Surrogate-model predictions for real and hypothetical materials

Calculations on Ga3AgAs2S2 (P-4m2, tetragonal) with ML-r²SCAN+rVV10 yield a hole effective mass in the ab plane of 0.56 m₀.
With ML-r²SCAN+U, we obtain for Ta2SnO6 (P42/mnm, tetragonal) a hole effective mass in the ab plane of 1.49 m₀.
With ML-r2SCAN, we obtain for LiPO3 (R3m) a hole effective mass in the ab plane of 3.7 m₀.
With ML-r2SCAN, we obtain for Pt4TiZr2Sb4 (I-42m, tetragonal) a hole effective mass in the ab plane of 0.52 m₀.
Calculations on Ti3Tm2As6O24 (R3, rhombohedral) with ML-r2SCAN yield a hole effective mass in the ab plane of 22.8 m₀.
With ML-r2SCAN, we obtain for CdSc4HfAs6O24 (P4mm, tetragonal) a hole effective mass in the ab plane of 2.86 m₀.
With ML-r²SCAN+rVV10, we obtain for TmCsTe2 (R-3m, rhombohedral) a hole effective mass in the ab plane of 0.35 m₀.
Calculations on PbCaSe2 (P4/mmm, tetragonal) with ML-r²SCAN+rVV10 yield a hole effective mass in the ab plane of 0.139 m₀.
With ML-r²SCAN+U, we obtain for CrCoCu2O4 (P-3m1, trigonal) a hole effective mass in the ab plane of 3.6 m₀.
With ML-r2SCAN, we obtain for NaSrScF6 (R3) a hole effective mass in the ab plane of 26.7 m₀.
Calculations on Rh9Al5Y6K20O40 (R-3m, rhombohedral) with ML-r2SCAN yield a hole effective mass in the ab plane of 8.2 m₀.
Calculations on PtS2F (P3m1, trigonal) with ML-r²SCAN+rVV10 yield a hole effective mass in the ab plane of 1.48 m₀.
With ML-r2SCAN, we obtain for KHf2As16P3O53 (R-3c) a hole effective mass in the ab plane of 10.9 m₀.
Calculations on PaLiP2 (R-3m, rhombohedral) with ML-r²SCAN+rVV10 yield a hole effective mass in the ab plane of 1.05 m₀.
With ML-r2SCAN, we obtain for WLa2O6 (I41/acd, tetragonal) a hole effective mass in the ab plane of 2.48 m₀.
With ML-r2SCAN, we obtain for ZnAuF3 (P42/mmc) a hole effective mass in the ab plane of 1.75 m₀.
Calculations on WTaCa2O6 (R3, rhombohedral) with ML-r²SCAN+U yield a hole effective mass in the ab plane of 4.3 m₀.
Calculations on ZnNaLiS2 (I-4m2, tetragonal) with ML-r2SCAN yield a hole effective mass in the ab plane of 1.29 m₀.
With ML-r²SCAN+rVV10, we obtain for Sr2Cs3Cl7 (I4/mmm, tetragonal) a hole effective mass in the ab plane of 5.4 m₀.
With ML-r2SCAN, we obtain for SrY2MgS2O11 (P-3m1) a hole effective mass in the ab plane of 2.45 m₀.
With ML-r²SCAN+U+rVV10, we obtain for TlSnNiBr6 (P312) a hole effective mass in the ab plane of 2.08 m₀.
With ML-r²SCAN+U, we obtain for ZrMnSr2O6 (P4/mmm, tetragonal) a hole effective mass in the ab plane of 1.88 m₀.
With ML-r2SCAN, we obtain for BaPtSeO6 (P312) a hole effective mass in the ab plane of 5.1 m₀.
With ML-r²SCAN+rVV10, we obtain for Rb2PdBrCl5 (I4mm) a hole effective mass in the ab plane of 2.10 m₀.